The following values are all machine-learning estimates of the named functional's results, rather than calculations or measurements. Some random noise has been added.

Note that the surrogate HSE06 hybrid DFT Eb (energy cost of separating the pair) for neutral defects for P incorporated on the Ge sublattice paired with C at an interstitial site (P_Ge–Cᵢ) in zincblende SiGe (F4̄3m, #216, ordered mixed crystal) is 1.5 eV.
Surrogate HSE06 hybrid DFT puts the binding energy (neutral pair from neutral constituents, > 0 is attractive) for an iron interstitial complexed with a substitutional iron impurity in Ge at 1.54 eV.
For Au in an interstitial position next to Si on the Sb site (Au_i–Si_Sb) in gallium(III) antimonide-I, the Eb (isolated defects minus complex) for neutral pair from neutral constituents at the surrogate HSE06 hybrid DFT level of theory is about 0.68 eV.
This section concerns the Ru–Mo complex (Ru(i)–Mo(i)) in monoclinic HfO2, whose binding energy (> 0 is attractive) for neutral pair from neutral constituents in surrogate HSE06 hybrid DFT is 0.80 eV.
When F on Si's site next to Y on Si's site in diamond cubic Si (Fd-3m) is treated with surrogate HSE06 hybrid DFT, the binding energy Eb (neutral defects, isolated defects minus complex) is about 4.1 eV.
The short answer is that the surrogate HSE06 hybrid DFT binding energy (positive if they attract) (between neutral defects) for the In_La–Ni_i center in hexagonal lanthanum oxide (P-3m1) is 1.4 eV.
Within the surrogate r2SCAN meta-GGA approximation, the dopant segregation energy for Sc at an interstitial site placed at the TaCr2-on-Si(111) interface (remark: an idealized interface) takes the value -2.4 eV.
